# Machine-learning estimates

ML-r²SCAN gives YBi2O4Se (P4/mmm) a reflectance at a wavelength of 450 nm of 17.5 %. ML-r²SCAN gives La2RuCu (P4/mmm) a reflectance at a wavelength of 450 nm of 55.2 %. ML-r²SCAN gives YNbAlC (P6_3mc) a reflectance at a wavelength of 450 nm of 44.4 %. ML-r²SCAN gives Ca4Ni3Ge (R-3m) a reflectance at a wavelength of 450 nm of 46.9 %. ML-r²SCAN predicts that CaGa2Sn (P4/mmm) has a reflectance at a wavelength of 450 nm of 77.6 %. ML-r²SCAN predicts that Sr2Mg2Zn (C2/c) has a reflectance at a wavelength of 450 nm of 63.4 %. ML-r²SCAN gives CaPdAu (P-62m) a reflectance at a wavelength of 450 nm of 46.0 %. ML-r²SCAN predicts that Sc2Ru5RhSi2 (P4/mbm) has a reflectance at a wavelength of 450 nm of 52.7 %.